About these data: all values are estimated by a machine-learned model of the named method and are neither calculated nor measured. Some random noise has been added.

The binding energy of the complex (neutral defects, > 0 is attractive) for an arsenic–sodium defect pair (As(Ca)–Na(i)) in fluorite CaF2, according to ML-predicted HSE06, is about 1.3 eV.
Result for Au at an interstitial site at the boundary between Si(110) and a film of Re (remark: an idealized interface), ML-predicted r²SCAN level, segregation energy (dopant energy at the best interface site minus that inside the semiconductor): -2.26 eV.
The ML-predicted r²SCAN number for the segregation energy (best interface site versus semiconductor bulk, negative values favour pile-up) of an interface between Pt2Sn3 and Si(110) containing the Ti_i defect (remark: an idealized interface) is -1.50 eV.
Evaluating the binding energy (positive if they attract) (between neutral defects) for a complex of a copper dopant on a germanium site and niobium at an interstitial site in zinc-blende SiGe (ordered arrangement of the alloy atoms) with ML-predicted HSE06 gives 2.28 eV.
Within the ML-predicted HSE06 approximation, the trap binding energy (last interstitial only, all species neutral, positive if trapped) for the defect in Ge made by adding Nb at an interstitial site to the dopant-decorated vacancy TeV takes the value 2.3 eV.
Note on Be at a site normally held by Si at the interface between ScRh3 and SiGe(001) (remark: an idealized interface): best-site segregation energy with ML-predicted r²SCAN is about -0.7 eV.
The entry for the Be-Cd pair (Be_Ge–Cd_Ge) in zinc-blende SiGe (an ordered alloy) records the ML-predicted HSE06 binding energy (positive if they attract) (between neutral defects) as 0.8 eV.
The ML-predicted r²SCAN functional places the interface segregation energy (lowest-energy interface site minus semiconductor bulk site) for the Ti (hcp)/SiGe(001) heterointerface hosting a substitutional Se atom (remark: an idealized interface) at -3.21 eV.
Checked the ML-predicted HSE06 binding energy (positive if they attract) (between neutral defects) for interstitial C next to interstitial Cr in rhombohedral LaAlO3 (R-3c) and got 5.6 eV.
The short answer is that the ML-predicted HSE06 pairing energy (neutral pair from neutral constituents, energy released on pairing) for a Cu-on-Ge substitution adjacent to a F-on-Si substitution in zincblende Si<sub>0.5</sub>Ge<sub>0.5</sub> (an ordered alloy) is 2.0 eV.
Applied to Sb substituting for Ge at the plane of contact between ZrSi2 (C49) and Ge(110) (remark: an idealized interface), ML-predicted r²SCAN gives the segregation energy (minimum dopant energy over interface sites minus its energy within the semiconductor) as -1.16 eV.
For the Eb (neutral pair from neutral constituents, isolated defects minus complex) of the Zr_{i}–Na_{Ge} pair in zinc-blende SiGe (an ordered alloy), ML-predicted HSE06 yields 2.78 eV.
The ML-predicted r²SCAN value of the best-site segregation energy for a single Sc interstitial where Nb2O5 meets Si(001) (remark: an idealized interface; a learned potential made the glass) is about -3.62 eV.
Property: segregation energy per atom (most stable interface position minus a position inside the semiconductor); system: substitutional Ge at the boundary between Si(001) and a film of Ta2Si (CuAl2 type) (remark: an idealized interface); ML-predicted r²SCAN value: -0.3 eV.
